Task: estimate the ML-r2SCAN+rVV10 result for amorphous P2O5–SnO2–SiO2–Ta2O5 (30.3 mol% P2O5, 36.6 mol% SnO2, 22.5 mol% SiO2, 10.6 mol% Ta2O5) (remark: a learned potential made the glass).
Answer: density 4.15 g/cm3

Q: What does ML-r2SCAN+rVV10 give for Ce6SbS12 [R-3, #148]?
A: The plasma energy ħω_p is 0.29 eV.

Q: What does ML-r2SCAN+rVV10 give for MgZn2Cl6 [Pmmn]?
A: The conduction-band effective mass is 0.46 m0.

Q: What does ML-r2SCAN+rVV10 give for monolayer SnSe on Sn(100)?
A: The W_ad (unrelaxed) is 0.55 J/m².

Q: What does ML-r2SCAN meta-GGA give for a (010) slab of Au3RuCo2 [C2/m, #12]?
A: The electron work function is 4.89 eV.

Task: estimate the ML-r2SCAN+rVV10 result for the (21-34) surface of SrCaTeS [R3m].
Answer: surface energy per unit area 0.67 J/m²

Q: What does ML-r2SCAN meta-GGA give for a (110) slab of LuHfN [Pmn21, #31]?
A: The surface energy per unit area is 1.88 J/m².

Task: estimate the ML-r2SCAN meta-GGA result for a (001) slab of ZnFe4MoSi2 [P4/mmm, #123].
Answer: surface energy per unit area 2.28 J/m²

Q: What does ML-r2SCAN meta-GGA give for LaTaIr6 [P4/mmm]?
A: The plasma energy ħω_p is 5.07 eV.

Task: estimate the ML-r2SCAN+D4 result for the (100) surface of Al7Tl3Se8S4 [P21].
Answer: ionization potential (IP) 6.02 eV

Q: What does ML-r2SCAN meta-GGA give for Pt2NbTi [Cmmm, #65]?
A: The plasma energy ħω_p is 5.73 eV.

Task: estimate the ML-r2SCAN+rVV10 result for NaTeHSe2 [I222, #23].
Answer: predicted band gap E_g 1.08 eV